Estimated by a model fitted to DFT

When migration of interstitial germanium in ZrSiO4 [I41/amd] (zircon-type, charge 0) is calculated with estimated r2SCAN, the migration enthalpy is 0.38 eV.